# Output of a DFT surrogate for known or invented materials

- Cu4Se3S [Pmn21]: ML-HSE06 predicted VBM–CBM gap 0.00 eV
- Na₂ZrAs₂ [Ibam]: ML-HSE06 with spin-orbit coupling predicted VBM–CBM gap 0.98 eV
- Sr₂CaTi₂GeO₉ [Cmcm]: ML-HSE06 predicted VBM–CBM gap 3.46 eV
- IrBrI2 [Fd-3m]: ML-HSE06 predicted VBM–CBM gap 2.39 eV
- Sr3BaB8O16 [Pba2]: ML-HSE06 predicted VBM–CBM gap 6.79 eV
- ZrTi₂O₆ [P321]: ML-HSE06 predicted VBM–CBM gap 4.40 eV
- ScCuTeO₆ [C2]: ML-HSE06 predicted VBM–CBM gap 2.35 eV
- C₃H₈MgN₂O₆ [P2₁2₁2₁]: ML-HSE06 predicted VBM–CBM gap 6.81 eV
- La₆PdN₄ [Cmcm]: ML-HSE06 predicted VBM–CBM gap 0.00 eV
- SbTiFe₄ [P-3m1]: ML-HSE06 predicted VBM–CBM gap 0.00 eV
- Pb₄CuSeS₄ [C2/m]: ML-HSE06 predicted VBM–CBM gap 0.12 eV
- Sr₃ZnV₂O₉ [P-3m1]: ML-GW (G0W0@r2SCAN) predicted VBM–CBM gap 2.67 eV
- AlC4N2H4Br3 [C2/c]: ML-HSE06 predicted VBM–CBM gap 3.62 eV
- LaTiO [P4/nmm]: ML-HSE06 predicted VBM–CBM gap 0.00 eV
- CuGa₃P₂Se₂ [Fmm2]: ML-HSE06 predicted VBM–CBM gap 1.43 eV
- CuPt₂Se₄ [P2/m]: ML-HSE06 predicted VBM–CBM gap 0.48 eV
- Sc₆Al₄O₁₅ [C2/m]: ML-HSE06 predicted VBM–CBM gap 5.58 eV
- SrCaB₂F₁₀ [Pnma]: ML-GW (G0W0@r2SCAN) predicted VBM–CBM gap 11.26 eV
- In₃S₂As₃ [I2₁3]: ML-HSE06 predicted VBM–CBM gap 1.02 eV
- Sr2PtCu [Amm2]: ML-HSE06 predicted VBM–CBM gap 0.00 eV
- ScAl4N5 [Cc]: ML-HSE06 predicted VBM–CBM gap 4.96 eV
- CsNa₂VS₄ [I-42m]: ML-HSE06 predicted VBM–CBM gap 2.48 eV
- Na₆W₆O₁₉(SeO₃)₂ [C2]: ML-HSE06 predicted VBM–CBM gap 4.28 eV
- KTbSeS [R3m]: ML-HSE06 (remark: 4f levels left out) predicted VBM–CBM gap 2.82 eV